Output of a DFT surrogate for materials that may not exist (not simulated directly)

Tb3AlTl3Fe3S11 [P63] (at 300 K) was studied in ML-r²SCAN, where its lattice thermal conductivity without isotope scattering equals 0.50 W/(m K). Na4Ge2Si3O12 [C2/c] (at 300 K) was studied in ML-r²SCAN, where its lattice thermal conductivity without isotope scattering equals 2.43 W/(m K). Within ML-r²SCAN, LiZn2InS4 [P21/c] is found to have a lattice contribution to the thermal conductivity at 300 K (directional average, single isotope per element, r2SCAN + BTE) of 8.6 W/(m K). Ba2InTe4 [P-1] (at 300 K) was studied in ML-r²SCAN, where its lattice thermal conductivity without isotope scattering equals 0.54 W/(m K). Na3LiZr2Se6 [C2/m] was studied in ML-r²SCAN, where its lattice contribution to the thermal conductivity at 300 K (directional average, single isotope per element, r2SCAN + BTE) equals 1.60 W/(m K). Sr8Ga4Sn4AsP3 [P-1] was studied in ML-r2SCAN+rVV10, where its lattice contribution to the thermal conductivity at 300 K (directional average, single isotope per element, r2SCAN + BTE) equals 1.57 W/(m K). Within ML-r²SCAN, Ca4HfO6 [I-42m] is found to have a lattice contribution to the thermal conductivity at 300 K (directional average, single isotope per element, r2SCAN + BTE) of 2.43 W/(m K). Within ML-r²SCAN, AgCd2InS4 [I-4] is found to have a lattice contribution to the thermal conductivity at 300 K (directional average, single isotope per element, r2SCAN + BTE) of 1.92 W/(m K). Within ML-r²SCAN, Sr2Zn2O2TeS [P3m1] (at 300 K) is found to have a lattice thermal conductivity without isotope scattering of 4.2 W/(m K). Within ML-r²SCAN, La4Zr2MnS3O8 [I41/amd] (at 300 K) is found to have a lattice thermal conductivity without isotope scattering of 3.3 W/(m K). Ba2CeSnO6 [C2/m] (at 300 K) was studied in ML-r2SCAN+U, where its lattice thermal conductivity without isotope scattering equals 2.34 W/(m K). Within ML-r²SCAN, silver indium oxide (AgInO2) [R-3m] is found to have a lattice contribution to the thermal conductivity at 300 K (directional average, single isotope per element, r2SCAN + BTE) of 21.8 W/(m K).